# Approximate values from a learned model (not calculations)

crystal & symmetry & case & theory & result \\
\hline
AgLaPdO4 & P4/mcc, tetragonal & calculated at 300 K & ML-r2SCAN+U & percent of lattice heat conduction due to interband phonon tunneling 10.4 \\
Ag2PdMgF8 & P-1 & - & ML-DFT-r2SCAN & vibrational Helmholtz free energy at 50 K 46.3 meV/atom \\
PbNi7Zn56O64 & Cm, monoclinic & - & ML-DFT-HSE06 & estimated energy gap including spin-orbit interaction 1.82 eV \\
KRb7Si2B14S24 & P-1, triclinic & - & ML-DFT-HSE06 & estimated minimum direct band gap with spin-orbit coupling 3.71 eV \\